Machine-learning estimates, not calculations

- ordered Hf0.5Zr0.5O2 (space group Pc), Ge–Y defect pair (Ge_Hf–Y_Zr), ordered alloy phase: estimated DFT-HSE06 (remark: shallow levels aren't counted) (+/0) thermodynamic transition level above the valence band edge 0.63 eV
- corundum (Al2O3), Ba–Mg defect pair (Ba_Al–Mg_Al): ML-estimated DFT-HSE06 (remark: shallow levels aren't counted) (+/0) thermodynamic transition level below the conduction band edge 7.23 eV